* AgSSe4 (space group P2/c): ML-r²SCAN+rVV10 elastic stiffness C44 8.6 GPa
* Nb4MoRu (space group P4/mmm): ML-r2SCAN meta-GGA lightness in the CIE L*a*b* color space 83.0
* gallium vanadate (space group #82): ML-r2SCAN meta-GGA index of refraction (n) 1.637
* KP (space group P212121): ML-r²SCAN+rVV10 and r²SCAN maximum shear piezoelectric response d$_{shear}$ 14.0 pC/N
* C$_{14}$H$_{11}$Cl$_{2}$P (space group #4): ML-r²SCAN+rVV10 energy separation between the two lowest conduction bands 0.01 eV
* K$_{2}$CdTe$_{2}$ (space group #1): ML-r²SCAN+rVV10 elastic stiffness C33 28 GPa
* ScLa$_{2}$OsO$_{6}$ (space group #74), 300 K: ML-r2SCAN meta-GGA ρc_v 2.53 MJ/(m³ K)
* Zr8IrAg2 (space group Fddd): ML-r2SCAN meta-GGA intensity reflection coefficient at 650 nm 61.9 %
* Li5ScMo8S2O34 (space group C2/c): ML-r²SCAN shifted to the HSE06 gap V-number 25.2
* Ca$_{8}$SrSb$_{6}$ (space group #148): ML-r²SCAN+rVV10 and r²SCAN hole–LO-phonon Fröhlich coupling α$_{h}$ 1.01
* Y$_{2}$FeGaO$_{6}$ (space group #157), tin at the gallium position, in the growth regime where the defect forms most readily: ML-r²SCAN with HSE06 band edges (remark: further charges may be stable) formation energy (charge -1, Fermi level at VBM) 4.67 eV
* Ti$_{2}$TaO$_{6}$ (space group #12): ML-r2SCAN meta-GGA volumetric mass density 6.30 g/cm³